ML-r²SCAN+rVV10 predicts that a Sb(0001) coating on TiAl-terminated Ti$_{3}$AlN(111) (remark: this method failed a lab check) has an interfacial work of separation of 1.79 J/m^2.

ML-r²SCAN+rVV10 predicts that Cd(0001) on ZrO2(001) (baddeleyite structure) (remark: this method failed a lab check) has an interfacial work of separation of 0.56 J/m^2.

ML-r²SCAN+rVV10 gives Au(001) on AlN(11−20) (wurtzite structure) (remark: this method failed a lab check) an interfacial work of separation of 1.54 J/m^2.

ML-r²SCAN+rVV10 gives a Fe(110) coating on AlN(11$\bar{2}$0) (remark: this method failed a lab check) an interfacial work of separation of 2.48 J/m^2.

ML-r²SCAN+rVV10 predicts that Cd(0001) on ZrO2-ended BaZrO3(001) (cubic perovskite structure) (remark: this method failed a lab check) has an interfacial work of separation of 0.65 J/m^2.

ML-r²SCAN+rVV10 gives TiAl(101) on Ti-ended Ti2AlC(0001) (211 MAX structure) (remark: this method failed a lab check) an interfacial work of separation of 4.19 J/m^2.

ML-r²SCAN+rVV10 gives a Bi(0001) coating on MoO$_{2}$($\bar{1}$01) (remark: this method failed a lab check) an interfacial work of separation of 0.36 J/m^2.

ML-r²SCAN+rVV10 predicts that a CoAl(110) coating on rock salt-type TaN(110) (remark: this method failed a lab check) has an interfacial work of separation of 3.75 J/m^2.